# Learned estimates of DFT results for possibly hypothetical materials

Compound; Symmetry; Functional; Work function [eV]
trigonal V4CN(0001) slab; P-3m1; ML-DFT-r2SCAN; 4.89